Rough figures, taken from calculations and perturbed at random.

Approximate r2SCAN with HSE06 band edges predicts the Schottky barrier height for holes for the TiPt₈–ZnS (001) interface (remark: this method failed its lab check) to be about 1.7 eV.
Modelling a Mn substitutional on Ga complexed with a N self-interstitial (Mn_Ga–Nᵢ) in wurtzite GaN with approximate HSE06, one finds that the binding energy for neutral defects (> 0 is attractive) is about 2.49 eV.
Method: approximate HSE06; property: binding energy for neutral defects (> 0 is attractive); structure: B on Ga's site next to Se on As's site in zinc-blende GaAs (F-43m); value: about -0.16 eV.
The approximate r2SCAN+rVV10 with HSE06 band edges prediction for the electron barrier from Si₃N₄ into PbBrF of P4/nmm PbBrF(001) on P63/m Si3N4(10-10) is -3.93 eV.
Estimated binding energy for Be_In⁻ + P_In⁺ ⇌ (Be_In-P_In)⁰ (> 0 is attractive) for a Be substitutional on In complexed with P on the In site (BeIn–PIn) in zinc blende InP (approximate HSE06): about 0.92 eV.
For Si migration by the interstitial mechanism in BAs (F-43m, zinc-blende, charge +2) (remark: In r2SCAN a form with the displaced host atom further from the guest, or the host further rearranged, lies up to 0.8 eV below the lowest compact form), the three-dimensional migration energy at the approximate HSE06 level of theory is about 2.01 eV.
The approximate r2SCAN number for the three-dimensional migration energy of O diffusing interstitially in CdTe (#216, zinc-blende, charge state 0) is 0.70 eV.
With exchange and correlation described by approximate HSE06, the binding energy for neutral defects (> 0 is attractive) for substitutional N complexed with an interstitial Ni atom (N_Si–Niᵢ) in diamond cubic Si (#227) (remark: the host may rearrange around N_Si–Ni_i(0)) is about 0.7 eV.
